| formula | theory | remark | ε(0) |
|---|---|---|---|
| amorphous gallium aluminum zinc oxide (Ga0.53Al0.28Zn0.19O1.405) | ML-r²SCAN | a learned potential made the glass | 10.6 |
| amorphous Si54Zr23Al23 oxide | ML-r²SCAN | a learned potential made the glass | 7.21 |
| amorphous calcium silicon aluminum oxide (Ca0.52Si0.44Al0.04O1.46) | ML-r²SCAN | a learned potential made the glass | 9.1 |
| amorphous silicon boron lithium oxide (Si0.64B0.32Li0.04O1.78) | ML-r²SCAN | a learned potential made the glass | 3.82 |
| amorphous In89Bi11 oxide | ML-r²SCAN | a learned potential made the glass | 17.6 |
| amorphous Si74B26 oxynitride with 66% N | ML-r²SCAN | a learned potential made the glass | 6.36 |
| amorphous Se-Zr-S (32 at.% Zr and 16 at.% S, balance Se) | ML-r²SCAN | a learned potential made the glass | 20.5 |
| amorphous Sr80Zr14Y6 oxynitride with 47% N | ML-r²SCAN | a learned potential made the glass | 16.5 |
| amorphous aluminum tantalum oxide (Al0.58Ta0.42O1.92) | ML-r²SCAN | a learned potential made the glass | 12.0 |
| amorphous P3Te80S17 | ML-r²SCAN | a learned potential made the glass | 34.2 |
| amorphous (Sn0.72Ge0.17Ti0.11)O2 | ML-r²SCAN | a learned potential made the glass | 14.4 |
| amorphous Nb oxynitride with 43% N | ML-r²SCAN | a learned potential made the glass | 32.0 |
| amorphous Ta97La3 oxide | ML-r²SCAN | a learned potential made the glass | 19.4 |
| amorphous Ti-Sr-O (cation ratio Ti:Sr = 76:24) | ML-r²SCAN | a learned potential made the glass | 24.0 |
| amorphous (Sn0.77Zr0.23)O2 | ML-r²SCAN | a learned potential made the glass | 16.0 |
| amorphous Si-As-Sb (33 at.% As and 24 at.% Sb, balance Si) | ML-r²SCAN | a learned potential made the glass | 18.4 |
| amorphous titanium germanium tantalum oxide (Ti0.65Ge0.28Ta0.07O2.035) | ML-r²SCAN | a learned potential made the glass | 18.6 |
| amorphous Al-Hf-O (cation ratio Al:Hf = 87:13) | ML-r²SCAN | a learned potential made the glass | 9.9 |
| amorphous Si34.7Mg3.4O40.2N21.7 | ML-r²SCAN | a learned potential made the glass | 5.98 |
| amorphous Sr-S-Se (34 at.% S and 21 at.% Se, balance Sr) | ML-r²SCAN | a learned potential made the glass | 13.7 |
| amorphous phosphorus indium zinc oxide (P0.37In0.32Zn0.31O1.715) | ML-r²SCAN | a learned potential made the glass | 10.1 |
| amorphous Ta46La29Ti25 oxide | ML-r²SCAN | a learned potential made the glass | 22.3 |
| amorphous ITZO (In:Zn:Sn = 43:32:25) | ML-r²SCAN | a learned potential made the glass | 15.3 |
| amorphous aluminum silicon boron oxide (Al0.52Si0.28B0.2O1.64) | ML-r²SCAN | a learned potential made the glass | 5.78 |
| amorphous tantalum magnesium hafnium zirconium oxide (Ta0.6Mg0.24Hf0.09Zr0.07O2.06) | ML-r²SCAN | a learned potential made the glass | 17.6 |
| amorphous Hf-S-Sb (33 at.% S and 29 at.% Sb, balance Hf) | ML-r²SCAN | a learned potential made the glass | 22.5 |
| amorphous Ag63N37 oxide | ML-r²SCAN | a learned potential made the glass | 14.2 |
| amorphous P90Mo10 oxide | ML-r²SCAN | a learned potential made the glass | 6.62 |
| amorphous Si75Sn25 oxide | ML-r²SCAN | a learned potential made the glass | 5.46 |
| amorphous zirconium titanium aluminum oxide (Zr0.53Ti0.27Al0.2O1.9) | ML-r²SCAN | a learned potential made the glass | 21.7 |
| amorphous Te-Ge-Ag (35 at.% Ge and 6 at.% Ag, balance Te) | ML-r²SCAN | a learned potential made the glass | 31.3 |
| amorphous Sb-Si (23 at.% Si, balance Sb) | ML-r²SCAN | a learned potential made the glass | 26.1 |